# Estimates from a network trained on simulations for real and hypothetical materials

(301)-oriented tetragonal PdAg₄Zn₄ surface in I4/mmm, tetragonal by ML-r2SCAN => electron work function 4.57 eV
orthorhombic Sr₃Y₃V₂Pt₈I₁₂ in Amm2, orthorhombic by ML-r2SCAN => unscreened plasma frequency 1.25 eV
tetragonal Cu₂GaBS₄ in I-4, tetragonal, Si_B defect, optimal growth conditions for forming the defect by ML-r²SCAN with HSE06 band edges (remark: further charges may be stable) => formation energy with the Fermi level at midgap 1.34 eV
(001)-oriented tetragonal Zr₂Ni₂AlSb surface in I-42d, tetragonal by ML-r2SCAN => surface energy per unit area 2.01 J/m^2
orthorhombic NaCaO(OH) in Cmcm, orthorhombic, (010) facet by ML-r2SCAN => ionisation energy 3.92 eV
rhombohedral Ca₁₅Ti₃Cu₂Au₅ in R-3, rhombohedral by ML-r2SCAN => unscreened plasma frequency 1.48 eV
tetragonal Ge₄Mn₃Si in P4/mmm, tetragonal by ML-PBEsol => ρ(300 K) 38.0 uOhm cm
hexagonal CuSn in P6/mmm, hexagonal by ML-r2SCAN => direction-averaged coefficient of linear thermal expansion (CLTE) at room temperature 17.1 ppm/°C
(20-1)-oriented monoclinic AsSe₂ surface in C2/m, monoclinic by ML-r²SCAN+D4 => ionisation energy 5.17 eV
rhombohedral Bi in R-3m, rhombohedral, isolated La impurity by ML-r²SCAN+rVV10 => E_sol relative to the pure solute element -1.31 eV
(010)-oriented monoclinic C₄H₁₀CuN₂O₄ surface in C2/m, monoclinic by ML-r²SCAN+rVV10 => ionisation energy 5.56 eV
AuSc2NpO8 in C2/m by ML-r2SCAN => hole effective mass 2.19 m_0